Estimated by a model fitted to DFT

Task: estimate the ML-predicted r2SCAN+rVV10 result for C2/m As2Te3(001) on Pm-3m SrMnO3(100).
Answer: work of interfacial separation 0.95 J m⁻²

Task: estimate the ML-predicted r2SCAN+rVV10 result for a D0a Cu3Al(001)/tetragonal TiAlN2(110) [rock salt (100)] junction.
Answer: work of interfacial separation 1.66 J m⁻²

Task: estimate the ML-predicted r2SCAN+rVV10 result for a cubic KZnF3(110)/tetragonal ZnSnP2(110) junction.
Answer: work of interfacial separation 0.82 J m⁻²

Q: What does ML-predicted r2SCAN+rVV10 give for a hexagonal close-packed Os(0001)/cubic perovskite KTaO3(100) junction (remark: this method failed a lab check: work of separation)?
A: The work of interfacial separation is 0.61 J m⁻².

Q: What does ML-predicted r2SCAN+rVV10 give for an orthorhombic RbO(001)/cubic TiNiSn(110) junction?
A: The work of interfacial separation is 0.52 J m⁻².

Q: What does ML-predicted r2SCAN+rVV10 give for a trigonal ZrSe2(0001)/rhombohedral AlF3(10-11) junction?
A: The work of interfacial separation is 0.13 J m⁻².

Task: estimate the ML-predicted r2SCAN+rVV10 result for a cubic V3Sn(100)/tetragonal ZnSiAs2(100) junction (remark: this method failed a lab check: work of separation).
Answer: work of interfacial separation 2.38 J m⁻²

Q: What does ML-predicted r2SCAN+rVV10 give for P4/nmm BaZrN2(001) on P21/c As2Se3(010)?
A: The work of interfacial separation is 0.58 J m⁻².